ScFe(BO3)2 in R-3, (10-14) surface | ML-r²SCAN | E_vac − E_VBM: 6.79 eV
(001)-oriented Hf5Bi2H4 surface in #139 | ML-r²SCAN | WF: 4.22 eV
(111)-oriented BaCd2Sb2 surface in #62, from the bulk band edges | ML-r2SCAN+rVV10 | E_vac − E_VBM: 3.69 eV
Ti2SnTe in R3m | ML-r²SCAN | plasma frequency: 1.53 eV
(001)-oriented ScV4Ru5 surface in #123 | ML-r²SCAN | surface energy: 2.16 J/m^2
Ca(111) on GeO2(110) (rutile structure) | ML-r2SCAN+rVV10 (remark: this method failed a lab check) | ideal work of separation (W_sep): 2.97 J/m^2
Mg2V2O7 in P-1, interstitial H | ML-DD-RSH-CAM (remark: further charges may be stable) | (0/1-) charge transition level above the VBM: 4.31 eV
CuPd (110)/rock salt-type CaO (001) interface | ML-r2SCAN+rVV10 (remark: this method failed a lab check) | ideal work of separation (W_sep): 1.11 J/m^2